{"compound": "In0.75Al0.25As/InP on GaSb(001)", "method": "ML-HSE06 + spin-orbit coupling", "remark": "this method failed a lab check", "conduction band discontinuity ΔEc (positive if higher in the second layer) [eV]": 0.2}
{"compound": "crystalline Ru/a-SiO2", "method": "ML-r²SCAN", "remark": "a learned potential made the glass; this method failed a lab check", "eWF [eV]": 4.6}
{"compound": "Cu2La3Rh7", "space_group": "R-3m", "system": "(0001)-oriented surface", "method": "ML-RPBE", "E_ads of OH (RPBE) [eV]": -0.9}
{"compound": "Al6SrZn", "space_group": "P4/mmm", "system": "(001)-oriented surface", "method": "ML-r²SCAN", "work function φ [eV]": 3.2}
{"compound": "amorphous As78La22 oxide", "method": "ML-r²SCAN", "remark": "a learned potential made the glass", "estimated gap with tail states [eV]": 3.5}
{"compound": "Ta2O5(110) (C2/c) covered by SiTe2(0001) (P-3m1)", "method": "ML-r²SCAN+rVV10 with HSE06 band edges", "remark": "this method failed a lab check", "ΦBn [eV]": 2.9}
{"compound": "InO4Sc", "space_group": "P-1", "system": "point defect In_i", "method": "ML-r²SCAN with HSE06 band edges", "remark": "further charges may be stable", "(+/0) donor level above the valence band [eV]": 3.3}
{"compound": "amorphous Zr0.51Bi0.29Ti0.2O1.855", "method": "ML-r²SCAN with HSE06's shift", "remark": "a learned potential made the glass; this method failed a lab check", "estimated Tauc band gap [eV]": 3.9}